{"formula": "As2Te3", "sg": "#166", "case": "As-on-Te antisite, at the chemical potential limit most favorable to the defect", "xc": "ML-r2SCAN+rVV10 with HSE06 band edges", "remark": "further charges may be stable", "formation energy E_f of the defect with charge -1 for a Fermi level at the top of the valence band [eV]": 0.43}
{"formula": "chalcopyrite InGaSb2", "case": "H at an interstitial site, at the chemical potential limit most favorable to the defect", "xc": "ML-r2SCAN+rVV10 with HSE06 band edges", "remark": "further charges may be stable", "formation energy E_f of the defect with charge -1 for a Fermi level at the top of the valence band [eV]": 2.39}
{"formula": "RbBSe3", "sg": "P21/c", "case": "Cl on Se's site, in the growth that favours it most", "xc": "ML-r2SCAN+rVV10 with HSE06 band edges", "remark": "further charges may be stable", "formation energy E_f of the defect with charge -1 for a Fermi level at the top of the valence band [eV]": 2.63}
{"formula": "BaNiO3", "sg": "P63/mmc", "case": "F on O's site, in the growth that favours it most", "xc": "ML-r2SCAN with HSE06 band edges", "remark": "further charges may be stable", "formation energy E_f of the defect with charge -1 for a Fermi level at the top of the valence band [eV]": 3.57}
{"formula": "Ca3Al3NbSi2O14", "sg": "#150", "case": "Ge at the Si position, at the chemical potential limit most favorable to the defect", "xc": "ML-r2SCAN with HSE06 band edges", "remark": "further charges may be stable", "formation energy E_f of the defect with charge -1 for a Fermi level at the top of the valence band [eV]": 5.64}
{"formula": "alpha-GaGeTe", "case": "C at the Te position, at the chemical potential limit most favorable to the defect", "xc": "ML-r2SCAN+rVV10 with HSE06 band edges", "remark": "further charges may be stable", "formation energy E_f of the defect with charge -1 for a Fermi level at the top of the valence band [eV]": 2.97}
{"formula": "Sr2ZnBiP", "sg": "#11", "case": "Li at the Zn position, at the chemical potential limit most favorable to the defect", "xc": "ML-r2SCAN+rVV10 with HSE06 band edges", "remark": "further charges may be stable", "formation energy E_f of the defect with charge -1 for a Fermi level at the top of the valence band [eV]": 0.81}
{"formula": "Cu2Ga2TeS3", "sg": "#5", "case": "F at the Te position, at the chemical potential limit most favorable to the defect", "xc": "ML-r2SCAN with HSE06 band edges", "remark": "further charges may be stable", "formation energy E_f of the defect with charge -1 for a Fermi level at the top of the valence band [eV]": 2.91}
{"formula": "ScOCl", "sg": "#59", "case": "S at the Cl position, at the chemical potential limit most favorable to the defect", "xc": "ML-r2SCAN+rVV10 with HSE06 band edges", "remark": "further charges may be stable", "formation energy E_f of the defect with charge -1 for a Fermi level at the top of the valence band [eV]": 4.26}
{"formula": "CsSb2", "sg": "#12", "case": "Au at the Sb position, at the chemical potential limit most favorable to the defect", "xc": "ML-r2SCAN+rVV10 with HSE06 band edges", "remark": "further charges may be stable", "formation energy E_f of the defect with charge -1 for a Fermi level at the top of the valence band [eV]": 1.27}
{"formula": "K3Na2LiAsP17", "sg": "#2", "case": "Li vacancy defect, at the chemical potential limit most favorable to the defect", "xc": "ML-r2SCAN+rVV10 with HSE06 band edges", "remark": "further charges may be stable", "formation energy E_f of the defect with charge -1 for a Fermi level at the top of the valence band [eV]": 1.69}
{"formula": "CdAlAsS", "sg": "#160", "case": "S-on-As antisite, at the chemical potential limit most favorable to the defect", "xc": "ML-r2SCAN with HSE06 band edges", "remark": "further charges may be stable", "formation energy E_f of the defect with charge -1 for a Fermi level at the top of the valence band [eV]": 3.84}
{"formula": "Al4AsP3", "sg": "#215", "case": "As-on-Al antisite, at the chemical potential limit most favorable to the defect", "xc": "ML-r2SCAN with HSE06 band edges", "remark": "further charges may be stable", "formation energy E_f of the defect with charge -1 for a Fermi level at the top of the valence band [eV]": 4.24}
{"formula": "Ca3MgSe4", "sg": "#123", "case": "As at the Se position, at the chemical potential limit most favorable to the defect", "xc": "ML-r2SCAN+rVV10 with HSE06 band edges", "remark": "further charges may be stable", "formation energy E_f of the defect with charge -1 for a Fermi level at the top of the valence band [eV]": 2.17}
{"formula": "Zn4SrS5", "sg": "#46", "case": "Sr-on-S antisite, at the chemical potential limit most favorable to the defect", "xc": "ML-r2SCAN with HSE06 band edges", "remark": "further charges may be stable", "formation energy E_f of the defect with charge -1 for a Fermi level at the top of the valence band [eV]": 6.90}
{"formula": "CuGaSe2", "sg": "#122", "case": "Ga vacancy defect, at the chemical potential limit most favorable to the defect", "xc": "ML-r2SCAN+rVV10 with HSE06 band edges", "remark": "further charges may be stable", "formation energy E_f of the defect with charge -1 for a Fermi level at the top of the valence band [eV]": 2.15}